compound & symmetry & theory & estimated band gap [eV] \\
\hline
Y4Bi2Pd2O11 & P3m1 & ML-r2SCAN meta-GGA & 0.9 \\